ML-r²SCAN+U predicts that Cu3WO6 (space group No. 205) has a volume magnetization μ_0M of 0.01 T.

ML-r²SCAN+rVV10 predicts that Ba2Ca3Ce2P3 (space group No. 166) has a T_vis of a 10 nm film of 57 %.